Estimated by a model fitted to DFT

Q: What does ML-hybrid DFT (HSE06) give for the Ge_{Al}-Cu_{i} complex in alpha-aluminum(III) oxide (No. 167) (remark: shallow levels aren't counted)?
A: The charge-state transition level (+3/+2) referenced to the VBM is 2.16 eV.

Task: estimate the surrogate DFT (r2SCAN) result for Mn_{i} diffusion in zinc-blende gallium monophosphide (+2 charge state).
Answer: migration barrier 0.9 eV

Q: What does ML-estimated hybrid DFT (HSE06) give for the Ca_{Ge}-N_{O} complex in tetragonal germanium(IV) oxide?
A: The binding energy (isolated defects minus complex) for (Ca_{Ge}–N_{O})⁻¹ formed from Ca_{Ge}⁻¹ + N_{O}⁰ is 0.34 eV.

Q: What does surrogate hybrid DFT (HSE06) give for the Ta_{Hf}-Fe_{i} complex in monoclinic hafnium(IV) oxide (No. 14)?
A: The binding energy (isolated defects minus complex) for (Ta_{Hf}–Fe_{i})⁻² formed from Ta_{Hf}⁻¹ + Fe_{i}⁻¹ is 0.39 eV.

Q: What does estimated hybrid DFT (HSE06) give for the Ca_{Ti}-Be_{i} complex in anatase titanium(IV) oxide?
A: The binding energy (isolated defects minus complex) for neutral pair from neutral constituents is 5.33 eV.

Q: What does estimated hybrid DFT (HSE06) give for Mg_{i} diffusion in 3C-carborundum (neutral)?
A: The migration barrier is 2 eV.

Q: What does ML-estimated hybrid DFT (HSE06) give for the Mo_{Ga}-Cr_{i} complex in ZB gallium monoarsenide?
A: The binding energy (isolated defects minus complex) for (Mo_{Ga}–Cr_{i})⁰ formed from Mo_{Ga}⁰ + Cr_{i}⁰ is 0.85 eV.

Q: What does ML-hybrid DFT (HSE06) give for the Al_{Zr}-Cu_{Zr} complex in hafnium zirconate (No. 7) (an ordered alloy)?
A: The binding energy (isolated defects minus complex) for neutral pair from neutral constituents is 1.28 eV.

Task: estimate the ML-hybrid DFT (HSE06) result for C on O's site next to a vacancy of O in MgO (Fm-3m) (remark: shallow levels aren't counted).
Answer: charge-state transition level (+1/0) referenced to the VBM 3.15 eV

Task: estimate the estimated hybrid DFT (HSE06) result for the Ge_{Si}-Sr_{Si} complex in alpha-quartz silicon(IV) oxide (No. 154).
Answer: binding energy (isolated defects minus complex) for (Ge_{Si}–Sr_{Si})⁺¹ formed from Ge_{Si}⁰ + Sr_{Si}⁺¹ 0.42 eV

Q: What does ML-hybrid DFT (HSE06) give for the Cl_{N}-V_{N} complex in wurtzite gallium mononitride (No. 186) (remark: shallow levels aren't counted)?
A: The charge-state transition level (+1/0) referenced to the VBM is 3.13 eV.

Task: estimate the estimated hybrid DFT (HSE06) result for interstitial K next to interstitial Na in diamond cubic Si (Fd-3m).
Answer: binding energy (isolated defects minus complex) for neutral pair from neutral constituents -0.25 eV

Task: estimate the surrogate hybrid DFT (HSE06) result for the Cl_{O}-Ni_{Zr} complex in baddeleyite (zirconium(IV) oxide) (remark: shallow levels aren't counted).
Answer: charge-state transition level (+1/0) referenced to the VBM 1.47 eV

Task: estimate the ML-estimated hybrid DFT (HSE06) result for the C_{Ge}-Cl_{i} complex in diamond-cubic germanium.
Answer: binding energy (isolated defects minus complex) for (C_{Ge}–Cl_{i})⁺¹ formed from C_{Ge}⁰ + Cl_{i}⁺¹ 0.5 eV

Q: What does ML-estimated hybrid DFT (HSE06) give for Bi_{i} diffusion in zinc-blende boron nitride (+1 charge state)?
A: The migration barrier is 2.3 eV.

Q: What does ML-estimated hybrid DFT (HSE06) give for the Fe_{Y}-Li_{Y} complex in cubic yttrium sesquioxide?
A: The binding energy (isolated defects minus complex) for (Fe_{Y}–Li_{Y})⁺² formed from Fe_{Y}⁺¹ + Li_{Y}⁺¹ is 0.61 eV.

Task: estimate the surrogate hybrid DFT (HSE06) result for the P_{Si}-Zr_{Si} complex in beta-trisilicon tetranitride (No. 176).
Answer: binding energy (isolated defects minus complex) for E_F = E_v + E_g/2 0.28 eV

Task: estimate the ML-predicted DFT (r2SCAN) result for Fe_{i} diffusion in wurtzite zinc monoxide (+3 charge state).
Answer: migration barrier 0.82 eV

Q: What does ML-predicted DFT (r2SCAN) give for Hf_{i} diffusion in cuprite red copper oxide (+4 charge state)?
A: The migration barrier is 1.01 eV.